Estimates for ideal, clean interfaces

| Compound | Theory | Remark | Separation work [J/m^2] |
|---|---|---|---|
| trigonal TiS2(0001)/cubic CdS(100) | ML-predicted r2SCAN+rVV10 | - | 0.3 |
| monoclinic TiS3(001)/orthorhombic LaInO3(001) | ML-predicted r2SCAN+rVV10 | - | 0.6 |
| zircon-type CaCrO4(110)/hexagonal MoTe2(0001) | ML-predicted r2SCAN+rVV10 | - | 0.3 |
| P4/mmm TiAl(001) on I4/mmm SrGa4(112) | ML-predicted r2SCAN+rVV10 | - | 3.1 |
| hexagonal Hf5Ge3(10-10)/tetragonal Mn2Au(001) | ML-predicted r2SCAN+rVV10 | - | 3.5 |
| tetragonal Nb4N5(001)/body-centered cubic Ta(100) | ML-predicted r2SCAN+rVV10 | - | 3.6 |
| Fm-3m Rb2Se(110) on P63/mmc InGaO3(0001) | ML-predicted r2SCAN+rVV10 | - | 0.8 |
| trigonal Te(10-10)/low-BaSi2O5(100) | ML-predicted r2SCAN+rVV10 | - | 0.3 |
| H-phase Ti2AlN(0001)/cubic SrS(100) | ML-predicted r2SCAN+rVV10 | this method failed a lab check: work of separation | 1.3 |
| β-DyH2(111)/L12-ordered CuAu3(111) | ML-predicted r2SCAN+rVV10 | - | 2.3 |
| hexagonal ZrB2(10-11)/hexagonal Hf5Si3(10-10) | ML-predicted r2SCAN+rVV10 | - | 4.2 |
| cubic ScPt3(111)/hexagonal close-packed Os(0001) | ML-predicted r2SCAN+rVV10 | - | 5.1 |